Estimates, from a fitted model

Columns: ML-estimated second-order elastic constant C11 [GPa]; ML-estimated melting point [kelvin]
CuFeLuO5Sr | 280 1779
EuIn3 | 80 1167
Hf0.8Y0.2O1.909 | 357 2567
Er0.05Ti0.95C0.91 | 491 3073
CaF3Na | 118 1274
AuBiCu | 128 827
CaF6Ru | 27.9 855
Ag2Ba3 | 25.7 778